Wherever a method is named below, the value is a machine-learned estimate of what it would give, not a calculation or measurement. Some random noise has been added.

The short answer is that the ML-estimated r2SCAN+rVV10 relaxed separation energy per unit area for Pt(111) in contact with PdCoO2(01-12) (delafossite structure) across an interface containing Mn at an areal density of 12.6 nm^-2 (remark: this method has passed no lab check, and failed one on pairs that react) is 3.61 J/m².
Evaluating the relaxed separation energy per unit area for Ag(001) bonded to Pd2Si(11-21) (Fe2P structure) with a sheet density of 9.4e14 O atoms per cm² in between (remark: not checked against measurements) with ML-estimated r2SCAN gives about 1.24 J/m².
This section concerns Sn(100) deposited over C at 1.20 monolayer coverage on W-ended tungsten carbide-type WC(0001) (remark: this method has passed no lab check, and failed one on pairs that react), whose interfacial work of separation (both surfaces relaxed, impurity retained by the one that binds it more strongly) in ML-estimated r2SCAN+rVV10 is about 1.57 J/m2.
The entry for TeO2(101) (paratellurite structure) covered first with Cl at a coverage of 0.50 ML and then with Ti(0001) (remark: this method failed a lab check: a work of adhesion's change between two substrates) records the ML-estimated r2SCAN+rVV10 relaxed work of separation (cost per unit area of detaching the film, with the impurity on the more favourable face) as 3.11 J/m2.
ML-estimated r2SCAN+rVV10 relaxed work of separation (cost per unit area of detaching the film, with the impurity on the more favourable face) for a layer of Sb(0001) on a substrate of Ta-ended ε-Fe2N-type Ta2N(10-11) with S at an areal density of 5.6 nm^-2 sandwiched between them (remark: this method has passed no lab check, and failed one on pairs that react): about 0.4 J/m².
For a system consisting of CuPd(110) in contact with monoclinic tungsten trioxide-type WO3(010) across an interface containing 6.3 H atoms per square nanometre (remark: this method failed a lab check: a work of adhesion's change between two substrates), the ML-estimated r2SCAN+rVV10 relaxed work of separation (cost per unit area of detaching the film, with the impurity on the more favourable face) is about 0.6 J/m2.
The short answer is that the ML-estimated r2SCAN relaxed separation work for a film of AgMg(110) on Mg-ended MgB2(0001) (aluminium diboride structure) with S impurities at 6.7e14 cm⁻² at the interface (remark: not checked against measurements) is 1.1 J/m².
